# Approximate values from a learned model for real and hypothetical materials (not simulated directly)

crystal & symmetry & functional & remark & result \\
\hline
Ga$_4$GeO$_8$ (20-1) [C2/m]/ZrW$_2$ (111) [Fd-3m] interface & - & ML-r2SCAN+rVV10 & this method failed a lab check & work of separation per unit area 2.99 J m-2 \\
Ca$_2$Rh$_4$GaAs$_3$ & P-4m2 & ML-r2SCAN & - & elastic shear modulus 42.4 GPa \\
a-Sc$_{0.7}$Zn$_{0.3}$O$_{1.35}$ on top of GaAs & - & ML-r2SCAN with hybrid band edges & a learned potential made the glass; this method failed a lab check & conduction band offset (Sc$_{0.7}$Zn$_{0.3}$O$_{1.35}$ relative to GaAs) 1.52 eV \\
Ba3Te3Se & I4132 & ML-r2SCAN+rVV10 & - & bulk modulus B 26.7 GPa \\
Rb$_2$CaNi$_6$O$_2$(SbO$_4$)$_4$ & C2 & ML-r2SCAN+U & - & heat of formation -1.65 eV/atom \\
Zn$_3$B$_2$N$_4$(0001) & P6$_3$/mmc & ML-r2SCAN & - & valence band maximum below the vacuum level 4.68 eV \\
R-3m KErTe2(10-14) on I-42d CuBSe2(101) & - & ML-r2SCAN+rVV10 & this method failed a lab check & work of separation per unit area 0.67 J m-2 \\
In0.0625Al0.9375N/ZnO on GaN(10−10) & - & ML-HSE06 + spin-orbit coupling & this method failed a lab check & barrier height for electrons going from In$_{0.0625}$Al$_{0.9375}$N to ZnO -1.18 eV \\